Rough figures, taken from calculations and perturbed at random.

The three-dimensional migration energy obtained with approximate r2SCAN for Be(i) migration in bixbyite In2O3 (2+ charge state) is 1.32 eV.
The three-dimensional migration energy that approximate HSE06 assigns to the Ti–vacancy pair moving on the In sublattice in indium phosphide (InP) (2- charge state) is 1.36 eV.
The table lists the approximate r2SCAN migration energy (Em) parallel to [1 0 1] for Co migration by the interstitial mechanism in HfO2 (P21/c, monoclinic, charge +2, unpaired electrons: 1) (remark: If the spin changes on the way, to 3 unpaired electrons, the barrier in r2SCAN could be as low as 3.10 eV; If the spin changes on the way, to 3 unpaired electrons, the barrier in HSE06 could be as low as 2.89 eV) as about 3.0 eV.
What does approximate HSE06 give for the three-dimensional migration energy of the F–vacancy pair moving on the O sublattice in rhombohedral LaAlO3 (3+ charge state) (remark: The guest and the vacancy have formal charges of one sign, so they may repel, and be kept together only by the definition)? 0.43 eV.
With the approximate r2SCAN functional, the migration barrier within the (1 0 0) plane for In migration by the interstitial mechanism in ZrO2 (P21/c, monoclinic, charge +1) works out to 2.4 eV.
For reference, the approximate r2SCAN migration energy (Em) parallel to [0 0 1] for the Al–vacancy pair moving on the Hf sublattice in monoclinic HfO2 (5- charge state) (remark: The guest and the vacancy have formal charges of one sign, so they may repel, and be kept together only by the definition) is 1.66 eV.
Next is S(i) migration in 4H-SiC (neutral charge state), where approximate r2SCAN puts the migration barrier within the (0 0 1) plane at about 1.30 eV.
[approximate r2SCAN] The three-dimensional migration energy for As(i) migration in rutile SnO2 (3+ charge state) (remark: r2SCAN's barrier changed by -0.36 eV from the smaller supercell to the larger, so it may not be converged in the cell's size) is about 2.32 eV.
System: Ga(i) migration in hexagonal La2O3 (3+ charge state) (remark: The lowest form's or the saddle's largest moves, in the smaller cell and then in HSE06, add up to over 0.8 Å, so HSE06's value is less sure); functional: approximate HSE06; migration barrier within the (0 0 1) plane: 1.3 eV.
The value we adopt for the approximate HSE06 three-dimensional migration energy of Ge(i) migration in zincblende BAs (neutral charge state) is 1.7 eV.
The approximate HSE06 number for the three-dimensional migration energy of Ar(i) migration in aluminum arsenide (AlAs) (neutral charge state) is 1.22 eV.
With the approximate r2SCAN functional, the migration barrier within the (0 0 1) plane for Co(i) migration in gallium nitride (GaN) (1+ charge state, unpaired electrons: 2) works out to about 0.75 eV.
With exchange and correlation described by approximate r2SCAN, the three-dimensional migration energy for W(i) migration in indium phosphide (InP) (1+ charge state, unpaired electrons: 1) (remark: The search reached its limit of time before it had tried every likely hop, so a lower path is likelier than usual; If the spin changes on the way, to 3 unpaired electrons, the barrier in r2SCAN could be as low as 0.95 eV; If the spin changes on the way, to 3 unpaired electrons, the barrier in HSE06 could be as low as 0.78 eV) is about 0.8 eV.
For interstitial vanadium diffusion in garnet Y3Al5O12 (4+ charge state, unpaired electrons: 1) (remark: In r2SCAN a form with the displaced host atom further from the guest, or the host further rearranged, lies up to 0.2 eV below the lowest compact form), the three-dimensional migration energy expected from approximate r2SCAN is 1.0 eV.
In the approximate r2SCAN description of Cu(i) migration in zinc selenide (ZnSe) (1+ charge state), the three-dimensional migration energy is 0.45 eV.
